formula & space group & functional & elastic shear modulus [GPa] \\
\hline
Hf4AuBa2 & Cmcm & ML-r2SCAN & 18.3 \\